A fitted model's guesses for known or invented materials (not simulated directly)

According to ML-r2SCAN+rVV10, Al2 Ba7 P2 Sb6 Zn2 (Pbca) has a vibrational contribution to the free energy at 100 K of 15.0 meV/atom.

At the ML-DFT (r2SCAN) level, BeGaAsO5 (R3) shows a vibrational contribution to the free energy at 100 K of 87.0 meV/atom.